crystal & symmetry & functional & remark & result \\
\hline
Cs2RbK2CuSb2 & R-3m & ML-r2SCAN+rVV10 & - & estimated E_gap 1.34 eV \\
non-crystalline Ta34.5Ca1.8O15.3N48.4 & - & ML-r²SCAN & a learned potential made the glass & static dielectric constant 25.9 \\